ML estimates for known or invented materials.

We ran ML-HSE06 hybrid DFT on an O-for-Bi substitution in La3Cu3Bi4 (space group I-43d) (remark: further charges may be stable) and found that its (1+/0) defect level above the top of the valence band is 0.24 eV.